Output of a DFT surrogate for real and hypothetical materials:

[ML-DFT-r2SCAN] Be3Si3O6N2 (space group I41): static permittivity = 5.89
[ML-r2SCAN+rVV10] BaZr7N10 (space group Pc): predicted band gap = 1.44 eV
[ML-DFT-r2SCAN] Ir4CuAl5 (space group P4/mmm): predicted band gap = 0.00 eV
[ML-r2SCAN+rVV10] TlGdS2 (space group R-3m), at 300 K: isotopically pure lattice thermal conductivity = 1.96 W/(m K)